At the ML-r2SCAN with spin–orbit coupling level, tetragonal K₂O [P4₂/mnm] shows a spin splitting of the conduction band of 0 meV.